According to ML-r²SCAN on a learned potential's paths, interstitial Pd (Pdᵢ) diffusion in Pd in P6₃/mmc (path: the easiest) has an Em of 0.34 eV.